Zr22GaSe36 in #166 by ML-DFT-r2SCAN → intrinsic resistivity at 300 K 177 μΩ cm
TaRu/InAlAs2(110) by ML-DFT-r2SCAN → interfacial energy 0.6 J m-2
BaO(001) (rock salt structure) covered by Sn(100) by ML-r2SCAN+rVV10 with HSE06 band edges → barrier height ΦBn 1.0 eV
non-crystalline Ge–Si–Sb–Te (16 at.% Ge, 35 at.% Si, 16 at.% Sb and 33 at.% Te) by ML-r2SCAN+rVV10 (remark: a learned potential made the glass) → Young's modulus 39 GPa
Ca2BN2Br in #62, neutral Ca monovacancy, μ_Ca at the Ca-rich limit by ML-DFT-r2SCAN → E_f 7.0 eV
Mg7Al2Zn7 in P-6m2 by ML-DFT-r2SCAN → B0 60 GPa
non-crystalline silicon zirconium oxide (Si0.67Zr0.33O2) by ML-r2SCAN+rVV10 (remark: a learned potential made the glass) → Young's modulus 72 GPa
HfGe in #194, pair of Hf_Ge and Ge_Hf antisite defects, charge: 0 by ML-DFT-r2SCAN → E_f (close antisite pair) 5.6 eV